| Crystal | Symmetry | Method | Solar absorptance of an opaque sample [%] |
|---|---|---|---|
| Bi26KTe27 | R-3m | ML-r²SCAN+rVV10 | 38.1 |
| Ir2W2CoCa2B4 | Fmmm | ML-DFT (r2SCAN) | 49.5 |
| BiBa4As | P4/mmm | ML-r²SCAN+rVV10 | 71.1 |
| MnSi2BN4 | P-4m2 | ML-DFT (r2SCAN) | 75.6 |
| MgLa3 | Cmcm | ML-DFT (r2SCAN) | 30.0 |
| Ni9HfSi2 | P4/mmm | ML-DFT (r2SCAN) | 37.5 |
| ZrCo4Sn6 | P42/mmc | ML-DFT (r2SCAN) | 48.5 |
| Cu4Er3As4O2 | Pmmn | ML-DFT (r2SCAN) | 59.0 |
| Al2Cr9Sr | I4_1/amd | ML-DFT (r2SCAN) | 46.7 |
| CdSn2Ge2Bi5 | R-3m | ML-r²SCAN+rVV10 | 21.1 |
| PdPtGe2 | Pmc21 | ML-DFT (r2SCAN) | 43.2 |
| CrRuB8 | P21/c | ML-DFT (r2SCAN) | 55.1 |